Neural-network predictions:

ML-HSE06 + spin-orbit coupling predicts that the GaAs/InxAl1−xAs (x = 0.75) heterojunction on GaSb(001) (remark: this method failed a lab check) has an electron barrier from the first layer into the second of 0.13 eV.

ML-LDA gives TiTe5 [#63] a formation energy of -0.35 eV per atom.

ML-r2SCAN+rVV10 gives MnSrS2 [#166] a shear modulus of 35.9 GPa.

ML-r²SCAN predicts that RuAg2F6 [#12] (300 K) has an isotopically pure lattice thermal conductivity of 0.84 W/(m K).

ML-r2SCAN+rVV10 predicts that the Fe(110)/SrMoO4(112) (scheelite structure) interface (remark: this method failed a lab check) has a work of separation of 1.13 J/m².

ML-r²SCAN gives a neutral Rh vacancy in Ac5Rh2O12 [Pmm2] (Rh-rich) a formation energy of 4.55 eV.

ML-r2SCAN+rVV10 gives C13H20O7 [P2/m] a formation energy of -0.43 eV per atom.

ML-r2SCAN+rVV10 gives Fm-3m CaF2(111) on Fd-3m Ge(110) (remark: this method failed a lab check) a work of separation of 0.34 J/m².

ML-r²SCAN predicts that ZnSiP [#129] has a formation energy of -0.09 eV per atom.

ML-r²SCAN predicts that a (201)-oriented ordered ScGa2.5Al0.5 surface [#55] has an adsorption energy of N by r2SCAN of -0.76 eV.

ML-r²SCAN predicts that Fe/Si site exchange in Fe2Tb3Si3 [#63] (charge: 0) has an energy to exchange two nearby atoms of 1.88 eV.

ML-r2SCAN with HSE06 band edges predicts that Al incorporated on the Si sublattice in zirconium silicate [#12] (remark: further charges may be stable) has a transition level above valence band (0/-1) of 1.19 eV.